| formula | space group | functional | Poisson's coefficient ν |
|---|---|---|---|
| NiRhRuPt | Pmmm | ML-r2SCAN | 0.28 |
| La4SnAs2Se | P2/m | ML-r²SCAN+rVV10 | 0.26 |
| Y6Rh5Ir | Cmmm | ML-r2SCAN | 0.36 |
| BaPdCaBe | P4mm | ML-r2SCAN | 0.30 |
| Cs2ZrTiIn2 | P4/mmm | ML-r2SCAN | 0.27 |
| TbIr3B2 | P6/mmm | ML-r2SCAN | 0.28 |
| La2MgV4Ga3 | P-4m2 | ML-r2SCAN | 0.26 |
| Mg24BiP3Pt4 | P3m1 | ML-r2SCAN | 0.32 |
| Ba4AuIn5 | P4/mmm | ML-r2SCAN | 0.28 |
| C15H20N4 | C2/m | ML-r²SCAN+rVV10 | 0.31 |
| SiAgAu6 | P-3m1 | ML-r2SCAN | 0.44 |
| Pd2Pt3Sb(PO4)6 | P1 | ML-r²SCAN+U | 0.29 |
| Y2Pt4ZnSi3 | P-4m2 | ML-r2SCAN | 0.40 |
| La2Mg4CrRu2 | P4/mmm | ML-r2SCAN | 0.31 |
| CoPtAs | P4/nmm | ML-r2SCAN | 0.39 |
| CrIn2Ti2S6 | C2/m | ML-r2SCAN | 0.23 |
| NaLiAc2O2Te2 | Pccm | ML-r²SCAN+rVV10 | 0.25 |
| Eu9Co4Rh2Au7 | P6_3mc | ML-r2SCAN | 0.34 |
| strontium cerate | Imma | ML-r2SCAN | 0.32 |
| Sc5PdIn6 | Immm | ML-r2SCAN | 0.29 |
| V6PtMg | Pm-3 | ML-r2SCAN | 0.27 |
| Ba4GaCu6Si2Ag3 | I-4 | ML-r2SCAN | 0.35 |
| Cu5Mo2W3O15F10 | Cmcm | ML-r²SCAN+U | 0.30 |
| Zr7GeO16 | I4/m | ML-r2SCAN | 0.37 |